Machine-learning estimates for known or invented materials

When the Sb2Te(0001)/K3Sb(10-11) contact is calculated with ML-r2SCAN+rVV10 with HSE06 band edges (remark: this method failed a lab check), the n-type SBH is 0.39 eV.

We ran ML-r2SCAN+rVV10 with HSE06 band edges on the ScGe(001)/Zr3GeO8(001) contact (remark: this method failed a lab check) and found that its n-type SBH is 1.27 eV.

We ran ML-r2SCAN+rVV10 with HSE06 band edges on Fm-3m YH2(111) on Fm-3m CaO(100) (remark: this method failed a lab check) and found that its n-type SBH is 1.63 eV.

When the ScPt(110)/Bi2OS2(001) contact is calculated with ML-r2SCAN+rVV10 with HSE06 band edges (remark: this method failed a lab check), the n-type SBH is -0.45 eV.

When the Co2AlSi2(11-20)/Pb2ZrTiO6(110) [perovskite (100)] contact is calculated with ML-r2SCAN+rVV10 with HSE06 band edges (remark: this method failed a lab check), the n-type SBH is 0.94 eV.

When the TaN(10-11) [P-62m]/Si3Ge(110) [diamond structure (100)] contact is calculated with ML-r2SCAN+rVV10 with HSE06 band edges (remark: this method failed a lab check), the n-type SBH is 0.37 eV.

We ran ML-r2SCAN+rVV10 with HSE06 band edges on the PrMg(100)/BeS(100) contact (remark: this method failed a lab check; 4f levels left out) and found that its n-type SBH is 1.00 eV.

When the Mo5Si3(110)/BaZnO2(0001) contact is calculated with ML-r2SCAN+rVV10 with HSE06 band edges (remark: this method failed a lab check), the n-type SBH is 0.85 eV.

We ran ML-r2SCAN+rVV10 with HSE06 band edges on the PtCoO2(0001)/BaSiF6(10-10) contact (remark: this method failed a lab check) and found that its n-type SBH is 3.97 eV.

We ran ML-r2SCAN+rVV10 with HSE06 band edges on Fd-3m HfW2(100) on Cmcm BaZnOS(010) (remark: this method failed a lab check) and found that its n-type SBH is 0.56 eV.

When the Ti3Al(0001)/GeSe(100) contact is calculated with ML-r2SCAN+rVV10 with HSE06 band edges (remark: this method failed a lab check), the n-type SBH is 0.37 eV.

We ran ML-r2SCAN+rVV10 with HSE06 band edges on the Ti5Si4(100)/BAs(110) contact (remark: this method failed a lab check) and found that its n-type SBH is 1.23 eV.

When Pm-3m VRh3(111) on R-3m RbDyO2(10-14) is calculated with ML-r2SCAN+rVV10 with HSE06 band edges (remark: this method failed a lab check; 4f levels left out), the n-type SBH is 1.71 eV.

We ran ML-r2SCAN+rVV10 with HSE06 band edges on Pm-3m YZn(100) on C2/m SrBi2O4(100), fit 2 (remark: this method failed a lab check) and found that its n-type SBH is 0.31 eV.

When the Pd2B(101)/hexagonal BN(0001) contact is calculated with ML-r2SCAN+rVV10 with HSE06 band edges (remark: this method failed a lab check), the n-type SBH is 2.98 eV.

We ran ML-r2SCAN+rVV10 with HSE06 band edges on the ZrRh3(110)/HgPtI6(11-20) [R-3] contact (remark: this method failed a lab check) and found that its n-type SBH is 0.44 eV.

We ran ML-r2SCAN+rVV10 with HSE06 band edges on P-3m1 Ag2F(01-11) on R-3m Bi2Te2Se(0001) (remark: this method failed a lab check) and found that its n-type SBH is -0.85 eV.

When Fm-3m Pd(100) on Fm-3m Mg2Sn(111) is calculated with ML-r2SCAN+rVV10 with HSE06 band edges (remark: this method failed a lab check), the n-type SBH is 0.06 eV.

We ran ML-r2SCAN+rVV10 with HSE06 band edges on the YPd3(111)/SrV2O6(001) contact (remark: this method failed a lab check) and found that its n-type SBH is 0.56 eV.

We ran ML-r2SCAN+rVV10 with HSE06 band edges on the In(110)/Ba2ZnBi2(010) contact (remark: this method failed a lab check) and found that its n-type SBH is 0.19 eV.

We ran ML-r2SCAN+rVV10 with HSE06 band edges on the β-W(110)/GdScO3(001) contact (remark: this method failed a lab check; 4f levels left out) and found that its n-type SBH is 2.59 eV.

When the Mo5Si3(110)/InGaAs2(100) [zincblende (110)] contact is calculated with ML-r2SCAN+rVV10 with HSE06 band edges (remark: this method failed a lab check), the n-type SBH is -0.06 eV.

When the Nb2GaC(0001)/Ag2BaS2(0001) contact is calculated with ML-r2SCAN+rVV10 with HSE06 band edges (remark: this method failed a lab check), the n-type SBH is -0.01 eV.

When the NbRu(111)/cubic ZnS(111)A contact, coincidence cell 2 is calculated with ML-r2SCAN+rVV10 with HSE06 band edges (remark: this method failed a lab check), the n-type SBH is 1.20 eV.